A fitted model's guesses for real and hypothetical materials:

With ML-r2SCAN, we obtain for Nb4Ru5Ca (space group P4/mmm) a DOS at E_F of 0.676 per eV per atom.

Calculations on PtSe2Br (space group C2/m) with ML-r²SCAN+rVV10 yield a DOS at E_F of 0.278 per eV per atom.

Calculations on Ca2In3MgSn4 (space group P-4m2) with ML-r2SCAN yield a DOS at E_F of 0.334 per eV per atom.

With ML-r2SCAN, we obtain for Au6CaInSc2Zn2 (space group P4/mmm) a DOS at E_F of 0.410 per eV per atom.

Calculations on CaSc16Sr2 (space group P-3m1) with ML-r2SCAN yield a DOS at E_F of 0.84 per eV per atom.

With ML-r²SCAN+rVV10, we obtain for PRuYZr (space group P3m1) a DOS at E_F of 0.352 per eV per atom.

With ML-r2SCAN, we obtain for Ca5Cd2 (space group C2/c) a DOS at E_F of 0.86 per eV per atom.

Calculations on LaMg2Ni (space group Cmcm) with ML-r2SCAN yield a DOS at E_F of 0.595 per eV per atom.

With ML-r2SCAN, we obtain for TaMn (space group Pm-3m) a DOS at E_F of 0.218 per eV per atom.

With ML-r2SCAN, we obtain for B2Ru15Sm2 (space group R-3m) a DOS at E_F of 1.08 per eV per atom.

Calculations on CuS2Sr4 (space group Cmcm) with ML-r2SCAN yield a DOS at E_F of 0.339 per eV per atom.

Calculations on YCuPt4 (space group C2/m) with ML-r2SCAN yield a DOS at E_F of 0.483 per eV per atom.

Calculations on AgPt9V2 (space group P4/mmm) with ML-r2SCAN yield a DOS at E_F of 0.88 per eV per atom.

With ML-r2SCAN, we obtain for C3Se2TeY6 (space group C2/m) a DOS at E_F of 0.0468 per eV per atom.

With ML-r2SCAN, we obtain for CaLa3S4 (space group Cmmm) a DOS at E_F of 0.455 per eV per atom.

With ML-r2SCAN, we obtain for N8Nb3Y11Zn12Zr5 (space group Cmmm) a DOS at E_F of 0.416 per eV per atom.

Calculations on La6Zn2In3Cu (space group Cmmm) with ML-r2SCAN yield a DOS at E_F of 0.89 per eV per atom.

Calculations on Ca2InRh2 (space group Immm) with ML-r2SCAN yield a DOS at E_F of 0.411 per eV per atom.

With ML-r2SCAN, we obtain for Fe6Ni5Cu (space group Cmmm) a DOS at E_F of 0.593 per eV per atom.

With ML-r2SCAN, we obtain for Ga5Mn (space group I4/mcm) a DOS at E_F of 0.411 per eV per atom.

Calculations on Cu5La3Mg2Zn55 (space group P4mm) with ML-r2SCAN yield a DOS at E_F of 0.237 per eV per atom.

With ML-r2SCAN, we obtain for CoFePdPtZn12 (space group Imm2) a DOS at E_F of 0.322 per eV per atom.

Calculations on CoGa2Gd (space group Cmmm) with ML-r2SCAN yield a DOS at E_F of 0.580 per eV per atom.

With ML-r2SCAN, we obtain for Cu2NbSc3SnZn (space group Pmmm) a DOS at E_F of 0.649 per eV per atom.

With ML-r²SCAN+rVV10, we obtain for SSbV (space group C2/m) a DOS at E_F of 0.399 per eV per atom.

Calculations on Ca2Rh3Sn2 (space group C2/m) with ML-r2SCAN yield a DOS at E_F of 0.513 per eV per atom.

With ML-r2SCAN, we obtain for ZrNbGe (space group Pnma) a DOS at E_F of 0.503 per eV per atom.

Calculations on MgPd2Zn2 (space group C2/m) with ML-r2SCAN yield a DOS at E_F of 0.297 per eV per atom.

Calculations on AgFe8 (space group I4/mmm) with ML-r2SCAN yield a DOS at E_F of 0.676 per eV per atom.

With ML-r2SCAN, we obtain for La2CuS4 (space group P21/m) a DOS at E_F of 0.0669 per eV per atom.

With ML-r2SCAN, we obtain for Co6PtRh (space group P4/mmm) a DOS at E_F of 0.73 per eV per atom.

Calculations on Mg5RhTa2 (space group Immm) with ML-r2SCAN yield a DOS at E_F of 0.450 per eV per atom.